Ba2HfTe2S2 [I4/mmm] by ML-r2SCAN => electronic contribution to the dielectric constant from r2SCAN 7.81
W2Fe3O8 [C2/m] by ML-HSE06, on the structure from r²SCAN+U => ion-clamped dielectric constant 5.28